A fitted model's guesses for known or invented materials (not first-principles results):

We ran ML-r²SCAN on Sr2Pt3InGa4 [P-4m2] and found that its predicted band gap is 0.00 eV.
When the point defect V_{O}^{×} in triclinic Mo2(PO4)3 [P-1, #2] (in the oxygen-rich limit) is calculated with ML-r²SCAN, the formation energy is 3.91 eV.